Rough figures, taken from calculations and perturbed at random

approximate HSE06 run on monoclinic ZrO2 [P21/c], N atom occupying an O site finished: +5/+4 level, VBM-referenced = 1.1 eV
approximate HSE06 run on monoclinic HfO2, complex of Ti substituting for Hf and a H atom at an interstitial site finished: transition level above valence band (0/-2) = 4.85 eV
approximate HSE06 run on hexagonal La2O3, Ge_La-Si_La pair finished: +2/0 ionization level above the VBM = 3.26 eV
approximate HSE06 run on 4H-SiC [P63mc], Si replacing a C atom beside S substituting for C finished: ε(+1/0) − E_V = 2.6 eV
approximate HSE06 run on bulk 2H-WSe2, Cl on Se's site next to interstitial H finished: +2/+1 level relative to the VBM = 1.14 eV
approximate HSE06 run on crystalline InGaZnO4, with Ga and Zn ordered in rows, substitutional Li on the Zn site in the first coordination shell of the V_Ga defect (remark: the host may rearrange around Li_Zn–v_Ga(+2); the host may rearrange around Li_Zn–v_Ga(+1); Li_Zn–v_Ga can rearrange into a lower defect) finished: +2/+1 level relative to the VBM = 0.74 eV
approximate HSE06 run on theta-Al2O3 [C2/m], Hf replacing an Al atom paired with N on the O site finished: position of the 0/-1 level above the VBM = 6.18 eV
approximate HSE06 run on wurtzite AlN, C_N substitutional defect and the N monovacancy on neighbouring sites finished: thermodynamic charge transition level (+2/+1) from the valence band = 0.66 eV
approximate HSE06 run on HfZrO4 [Pc], Ta_Hf-H_i complex, an ordered alloy finished: transition level above valence band (0/-1) = 4.93 eV
approximate HSE06 run on 2H-WS2 [P63/mmc], carbon on the sulfur site paired with a V_S vacancy finished: ε(0/-1) referenced to the valence band edge = 1.08 eV
approximate HSE06 run on wurtzite BeO, Li at a Be site finished: 0/-1 ionization level above the VBM = 0.68 eV
approximate HSE06 run on diamond cubic Si [Fd-3m], In on Si's site next to a vacancy of Si finished: transition level above valence band (+1/0) = 0.4 eV
approximate HSE06 run on bixbyite Y2O3, Ge on Y's site next to N on O's site (remark: Ge_Y–N_O(+5) may not be converged) finished: +5/+4 level, VBM-referenced = 0.07 eV
approximate HSE06 run on zincite (ZnO), S-on-O substitution directly beside substitutional Li on the Zn site finished: transition level above valence band (+1/-1) = 0.38 eV
approximate HSE06 run on hafnon, HfSiO4, F on O's site next to interstitial H finished: transition level above valence band (+2/0) = 4.24 eV
approximate HSE06 run on β-Si3N4, hafnium in place of one silicon atom beside substitutional carbon on the silicon sublattice finished: thermodynamic -1/-2 level above the valence band = 3.71 eV
approximate HSE06 run on zinc-blende GaAs, Cu on Ga's site next to In on Ga's site finished: position of the 0/-1 level above the VBM = 0.4 eV
approximate HSE06 run on Cu2O [Pn-3m], interstitial H and the Mg_Cu substitutional defect on neighbouring sites (remark: the host may rearrange around Mg_Cu–H_i(+1); the host may rearrange around Mg_Cu–H_i(0)) finished: +1/0 level, VBM-referenced = 0.61 eV
approximate HSE06 run on bulk 2H-MoS2, C on S's site next to W on Mo's site (remark: at or just beyond a band edge in HSE06) finished: location of ε(-1/-2) above the valence band edge = 1.9 eV
approximate HSE06 run on cubic CaF2, F_i defect paired with the Ca vacancy at nearest-neighbour distance finished: ε(0/-1) above the valence band maximum = 0.94 eV
approximate HSE06 run on cubic AlAs, C on As's site next to O on As's site finished: transition level above valence band (0/-2) = 1.89 eV
approximate HSE06 run on periclase (MgO), F on the O sublattice directly beside Ti occupying one Mg site finished: ε(+3/+2) − E_V = 2.69 eV
approximate HSE06 run on bixbyite In2O3, complex of C in place of one O atom and Mo substituting for In (remark: a level of C_O–Mo_In may be missing) finished: location of ε(+3/+1) above the valence band edge = 2.04 eV